Values estimated by a neural network for real and hypothetical materials.

When P4/mmm FeNi(101) on F-43m NbFeSb(110) is calculated with ML-r2SCAN+rVV10 with HSE06 band edges (remark: this method failed a lab check), the n-type Schottky barrier is 0.47 eV.
When LuPd (100) on a CaCl₂ (100) substrate is calculated with ML-r2SCAN+rVV10 with HSE06 band edges (remark: this method failed a lab check), the n-type Schottky barrier is 2.08 eV.
When Pm-3m NiAl(110) on I-42d AgGaTe2(101) is calculated with ML-r2SCAN+rVV10 with HSE06 band edges (remark: this method failed a lab check), the n-type Schottky barrier is 0.48 eV.
We ran ML-r2SCAN+rVV10 with HSE06 band edges on PtSn (101̄0) on a SiO₂ (100) [I4̄2d] substrate (remark: this method failed a lab check) and found that its n-type Schottky barrier is 3.49 eV.
When Nb (100) on a BaZrO₃ (110) substrate is calculated with ML-r2SCAN+rVV10 with HSE06 band edges (remark: this method failed a lab check), the n-type Schottky barrier is 0.47 eV.
When AlB₂ (101̄2) on a Sr₃As₄ (010) substrate is calculated with ML-r2SCAN+rVV10 with HSE06 band edges (remark: this method failed a lab check), the n-type Schottky barrier is 0.58 eV.
When V₃Ge (111) on a BP (111)B substrate is calculated with ML-r2SCAN+rVV10 with HSE06 band edges (remark: this method failed a lab check), the n-type Schottky barrier is 0.99 eV.
When TiN (100) on a Rb₂Se (111) substrate, fit 2 is calculated with ML-r2SCAN+rVV10 with HSE06 band edges (remark: this method failed a lab check), the n-type Schottky barrier is 0.65 eV.
We ran ML-r2SCAN+rVV10 with HSE06 band edges on Mo₂C (010) on an InGaAs₂ (100) [zincblende (110)] substrate (remark: this method failed a lab check) and found that its n-type Schottky barrier is 0.04 eV.
When P42/nmc Nb4O5(100) on P-3m1 AgScSe2(10-10) is calculated with ML-r2SCAN+rVV10 with HSE06 band edges (remark: this method failed a lab check), the n-type Schottky barrier is 0.51 eV.
When Rh (100) on a CaO₂ (001) substrate is calculated with ML-r2SCAN+rVV10 with HSE06 band edges (remark: this method failed a lab check), the n-type Schottky barrier is 3.98 eV.
When Fm-3m TiN(100) on I-42d CuGaSe2(110) is calculated with ML-r2SCAN+rVV10 with HSE06 band edges (remark: this method failed a lab check), the n-type Schottky barrier is 0.55 eV.
When VRh₃ (100) on a Gd₂O₃ (110) substrate is calculated with ML-r2SCAN+rVV10 with HSE06 band edges (remark: this method failed a lab check; 4f levels left out), the n-type Schottky barrier is 1.46 eV.
We ran ML-r2SCAN+rVV10 with HSE06 band edges on MoN (101̄1) on a KAlF₄ (102) substrate (remark: this method failed a lab check) and found that its n-type Schottky barrier is 2.49 eV.
We ran ML-r2SCAN+rVV10 with HSE06 band edges on P6/mmm HfB2(0001) on R-3m Sb2Te3(0001) (remark: this method failed a lab check) and found that its n-type Schottky barrier is -0.27 eV.
We ran ML-r2SCAN+rVV10 with HSE06 band edges on I4/mcm Nb5Si3(100) on P63/mmc BN(0001), fit 2 (remark: this method failed a lab check) and found that its n-type Schottky barrier is 1.76 eV.
We ran ML-r2SCAN+rVV10 with HSE06 band edges on Cr₃C₂ (100) on a Bi₂Te₂S (0001) substrate, fit 2 (remark: this method failed a lab check) and found that its n-type Schottky barrier is -0.71 eV.
When PtSe₂ (0001) on a Li₃Sb (110) substrate is calculated with ML-r2SCAN+rVV10 with HSE06 band edges (remark: this method failed a lab check), the n-type Schottky barrier is 0.86 eV.
We ran ML-r2SCAN+rVV10 with HSE06 band edges on Hf₂Ge (112) on a ZnSe (110) substrate (remark: this method failed a lab check) and found that its n-type Schottky barrier is 0.60 eV.
When TiN (100) on a CuNbO₃ (021) substrate is calculated with ML-r2SCAN+rVV10 with HSE06 band edges (remark: this method failed a lab check), the n-type Schottky barrier is 0.32 eV.
When Ir₃Si (101) on an As₂SO₆ (001) substrate is calculated with ML-r2SCAN+rVV10 with HSE06 band edges (remark: this method failed a lab check), the n-type Schottky barrier is 2.93 eV.
We ran ML-r2SCAN+rVV10 with HSE06 band edges on Au (100) on an AgBr (111) substrate (remark: this method failed a lab check) and found that its n-type Schottky barrier is 1.20 eV.
When Cmcm Y3Ge4(001) on P4/nmm TmOI(001) is calculated with ML-r2SCAN+rVV10 with HSE06 band edges (remark: this method failed a lab check; 4f levels left out), the n-type Schottky barrier is 0.44 eV.
When SrSn₂As₂ (0001) on a CaCl₂ (110) substrate is calculated with ML-r2SCAN+rVV10 with HSE06 band edges (remark: this method failed a lab check), the n-type Schottky barrier is 2.08 eV.
We ran ML-r2SCAN+rVV10 with HSE06 band edges on V₂AlC (101̄0) on a tetragonal MoO₃ (001) substrate (remark: this method failed a lab check) and found that its n-type Schottky barrier is -0.61 eV.
When RuO₂ (110) on a BaHfN₂ (001) substrate is calculated with ML-r2SCAN+rVV10 with HSE06 band edges (remark: this method failed a lab check), the n-type Schottky barrier is 1.76 eV.
We ran ML-r2SCAN+rVV10 with HSE06 band edges on Fm-3m Co(100) on Fm-3m NaCl(100) (remark: this method failed a lab check) and found that its n-type Schottky barrier is 2.26 eV.
When Fm-3m Rh(111) on P42/mnm Bi2MgO6(100), fit 2 is calculated with ML-r2SCAN+rVV10 with HSE06 band edges (remark: this method failed a lab check), the n-type Schottky barrier is -0.79 eV.
We ran ML-r2SCAN+rVV10 with HSE06 band edges on CoSi (100) on a Th₃N₄ (0001) substrate (remark: this method failed a lab check) and found that its n-type Schottky barrier is 0.97 eV.
We ran ML-r2SCAN+rVV10 with HSE06 band edges on Mo₂C (010) on a CaSe (100) substrate, fit 2 (remark: this method failed a lab check) and found that its n-type Schottky barrier is 0.70 eV.
We ran ML-r2SCAN+rVV10 with HSE06 band edges on WN (0001) on an Al₅C₃N (0001) substrate (remark: this method failed a lab check) and found that its n-type Schottky barrier is 0.53 eV.
We ran ML-r2SCAN+rVV10 with HSE06 band edges on TaS₂ (0001) on a B₆O (011̄2) substrate (remark: this method failed a lab check) and found that its n-type Schottky barrier is 1.09 eV.